In place of calculations or measurements, all entries below give a machine-learned model's estimate of what the named method would yield. Some random noise has been added.

With ML-estimated hybrid DFT (HSE06), the pair binding energy (neutral pair from neutral constituents, energy cost of separating the pair) for Co on Si's site next to interstitial B in 4H-SiC (P63mc) is 4.80 eV.
We consider the Rh (111)-on-TiO2 (101) (rutile type) interface carrying Cl at an areal density of 3.0 nm^-2 (remark: not checked against measurements), for which the ML-estimated DFT (r2SCAN) relaxed work of separation is about 0.2 J/m2.
At the ML-estimated DFT (r2SCAN) level, the relaxed work of separation (impurity left on the energetically preferred surface) for the Bi (0001)/Fe2P-type Pd2Si (10-11) interface after the addition of 7.0e14 atoms/cm² of Zr (remark: not checked against measurements) is 1.9 J/m2.
At the ML-estimated hybrid DFT (HSE06) level, the pair binding energy for neutral pair from neutral constituents (isolated defects minus complex) for the Zn-Hf pair (Zn_Si–Hf_Si) in zinc blende GeSi (ordered alloy phase) is 0.4 eV.
Applied to a defect pair of an Ag interstitial and a Cl interstitial in cubic ZnS, ML-estimated hybrid DFT (HSE06) gives the pair binding energy (neutral pair from neutral constituents, isolated defects minus complex) as about 3.2 eV.
